{"compound": "K3Sn3NpS8", "space_group": "R-3m, #166", "method": "ML-r2SCAN+rVV10", "formation energy [eV per atom]": -1.09}
{"compound": "SrAgBiS3", "space_group": "P2_1/m, #11", "system": "La_Sr center", "method": "ML-HSE06 hybrid DFT", "remark": "further charges may be stable", "transition level above valence band (+1/0) [eV]": 1.85}
{"compound": "AsHF4", "space_group": "P2_1/c, #14", "method": "ML-r2SCAN+rVV10", "static dielectric constant": 5.38}
{"compound": "a-Zr0.9Si0.1O2 on a Ga2AsP substrate", "method": "ML-r2SCAN with hybrid band edges", "remark": "a learned potential made the glass; this method failed a lab check", "electron barrier [eV]": 1.24}
{"compound": "Fe3SbTe3O3", "space_group": "P21", "method": "ML-r2SCAN meta-GGA", "static dielectric constant": 19.1}
{"compound": "a-Si0.76Al0.24O1.586N0.196", "method": "ML-r2SCAN+rVV10", "remark": "a learned potential made the glass", "Young's modulus [GPa]": 93}
{"compound": "PbZr0.75Ti0.25O3/PbZr0.5Ti0.5O3 heterostructure on Ba0.5Sr0.5ZrO3(001)", "method": "an ML model of a dielectric-dependent hybrid+SOC", "remark": "this method failed a lab check", "hole barrier from the first layer into the second [eV]": -0.03}
{"compound": "P4/nmm ThOTe(001) on Fm-3m NaCl(100), fit 2", "method": "ML-r2SCAN+rVV10", "remark": "this method failed a lab check", "work of separation [J/m²]": 0.24}